Estimated by a model fitted to DFT

formula, symmetry, system, functional, remark, result
TaN, -, "substitutional Mn on the N sublattice diffusing with a N vacancy, WC-type", surrogate r2SCAN, -, migration enthalpy 4.8 eV
InP, F-43m, "+1 state of Au in interstitial configuration, zinc-blende", estimated r2SCAN, -, migration enthalpy 0.67 eV
SiC, F-43m, "N on the Si site paired with a Si vacancy in the 0 charge state, 3C", ML-estimated HSE06, -, migration barrier 6.7 eV
θ-Al2O3, -, P atom occupying an O site paired with substitutional Si on the Al sublattice, estimated HSE06, -, defect-pair binding energy for P_O(-1) + Si_Al(+1) → P_O–Si_Al(0) 1.38 eV
C, Fd-3m, C vacancy and the B_C substitutional defect on neighbouring sites, ML-predicted HSE06, shallow levels aren't counted, "0/-1 level, VBM-referenced 1.56 eV"
silicon, -, one Co atom in an interstitial position and an interstitial Cl atom on neighbouring sites, surrogate HSE06, shallow levels aren't counted, ε(+1/0) referenced to the valence band edge 0.67 eV
Si3N4, -, "+1 state of Pt on interstitial sites, β-phase", estimated r2SCAN, -, kinetic barrier to long-range diffusion 0.48 eV
cubic BN, -, one Ti atom in place of a host B atom as a nearest neighbour of Ti on the B sublattice, estimated HSE06, -, binding energy when E_F lies at the conduction band's bottom 1.02 eV
HfZrO4, Pc, "vacancy left by a missing Hf atom and a single Ta atom replacing Zr on neighbouring sites, an ordered alloy", ML-estimated HSE06, shallow levels aren't counted, position of the -3/-4 level above the VBM 5.35 eV
bixbyite In2O3, -, K_i defect in the first coordination shell of an extra O atom between lattice sites, ML-HSE06, -, fixed-charge binding energy for K_i(+1) + O_i(0) → K_i–O_i(+1) 0.29 eV
bulk 2H-MoS2, -, nearest-neighbour pair of Ge on the Mo sublattice and Na substituting for Mo, ML-estimated HSE06, shallow levels aren't counted, transition level above valence band (-2/-3) 1.09 eV
cubic ZnSe, -, vacancy of Zn next to interstitial Mn, surrogate HSE06, -, binding energy (positive if they attract) (Fermi level at the conduction band's bottom) 1.12 eV